Machine-learning estimates, not calculations

Mo(110)/CuInS2(110) interface by estimated r²SCAN+rVV10 (remark: this method failed a lab check: work of separation) → work of separation (WoS) 2.6 J/m2